Approximate values from a learned model for materials that may not exist (not simulated directly):

## Pt$_{2}$Ir$_{11}$Al$_{5}$Mg (#157)
ML-DFT-r2SCAN results
width of the hyperbolic region: 0.000 eV

## Sc$_{4}$MnMgS$_{8}$ (#160)
ML-r2SCAN+rVV10 and r2SCAN results
maximum energy harvesting figure of merit: 0.28 GPa